Estimates, from a fitted model

For each compound: ML-estimated melting point T_m [K]; ML-estimated formation enthalpy [eV/at.]; ML-estimated Young's modulus [GPa]
LuGa2 | 1547 -0.63 130
Co23O6 | 1489 -0.35 165
MnK2GeTe4 | 963 -0.69 22.6
Immm Ru2InY6 | 1300 -0.41 81
Cd3GeI6Cl2 | 633 -0.71 22.4
Mo2Mg3O9 | 1362 -2.5 90
Ta2S5 | 1428 -1.0 70
MgAgSn | 960 -0.15 68
R-3m La0.08Gd0.92 | 1458 -0.09 54
B2Ir | 1765 -0.17 287
Ti2CS0.4Se0.6 | 2550 -1.3 278
sodium dimolybdate | 914 -2.1 59
TbRb2I5 | 908 -1.7 15.0
SeBr7Au | 384 -0.19 14.0
F | 78.0 -0.22 8.9
Cs3AsCl6 | 696 -1.7 15.7
R-3m Co3LiCs2F12 | 892 -2.5 51